* Pb$_{2}$SeS (space group R-3m): ML-r2SCAN shifted to the HSE06 gap + spin-orbit coupling refractive index at 589 nm for light polarized along c 5.2
* KPbPd$_{2}$Cl$_{9}$ (space group Amm2): ML-r2SCAN+U shifted to the HSE06 gap refractive index at 589 nm for light polarized along c 2.2
* WCu$_{2}$O$_{4}$ (space group C2/c): ML-r2SCAN+U shifted to the HSE06 gap refractive index at 589 nm for light polarized along c 2.8
* LuAcNb$_{2}$O$_{8}$ (space group I-4): ML-r2SCAN shifted to the HSE06 gap refractive index at 589 nm for light polarized along c 2.1
* Ta$_{3}$HgClBr$_{6}$ (space group P3m1): ML-r2SCAN+rVV10 shifted to the HSE06 gap refractive index at 589 nm for light polarized along c 2.7
* RaNiF$_{4}$ (space group Cmc2$_{1}$): ML-r2SCAN shifted to the HSE06 gap refractive index at 589 nm for light polarized along c 1.6
* MgTiF6 (space group R-3): ML-r2SCAN shifted to the HSE06 gap refractive index at 589 nm for light polarized along c 1.5
* CsK2PtO4 (space group P21/c): ML-r2SCAN shifted to the HSE06 gap refractive index at 589 nm for light polarized along c 2.0